Estimated by a model fitted to DFT

When the In$_{\mathrm{Hf}}$–N$_{\mathrm{i}}$ pair in monoclinic HfO$_{2}$ [P2$_{1}$/c, no. 14] is calculated with ML-HSE06, the pairing energy (Fermi level at the host's own trapped hole's level, energy released on pairing) is 0.65 eV.
When the Ni$_{\mathrm{i}}$–Ni$_{\mathrm{i}}$ pair in copper oxide Cu$_{2}$O [Pn$\bar{3}$m, no. 224] is calculated with estimated HSE06, the pairing energy (Ni$_{\mathrm{i}}$ (q = 0) + Ni$_{\mathrm{i}}$ (q = +1) → (Ni$_{\mathrm{i}}$–Ni$_{\mathrm{i}}$) (q = +1), energy released on pairing) is 0.32 eV.